Ni$_{69}$Y$_{16}$Ta$_9$La$_6$ glass was studied in ML-r2SCAN (remark: a learned potential made the glass; the modulus is about 15% above a fully relaxed glass's), where its modulus of elasticity in tension equals 83 GPa.